cubic ZrO2 (110)/hexagonal MoSe2 (0001) by ML-r2SCAN+rVV10 with HSE06 band edges -> VBM of the film relative to the substrate -1.19 eV